Estimates, from a fitted model

compound | ML-estimated Poisson coefficient
Ta0.91Zr0.09 | 0.35
Zr3AlC | 0.24
Ti2Ta | 0.39
Tl0.4Sn0.6 | 0.36
Cu2FeGa | 0.34
Ti3Mg2O8 (P4332, #212) | 0.30
Ca0.7Zr0.3 | 0.28
Nd2HoNbO7 | 0.27
La0.06Gd0.94Hg | 0.33
La0.1Sm0.9 | 0.27
Al4Rb2O7 | 0.26
Pt3B | 0.38
Rb0.3Cs0.7F | 0.31
HgB2S2O2 | 0.29
Cr5Si6 | 0.18
CdS0.47Te0.53 | 0.36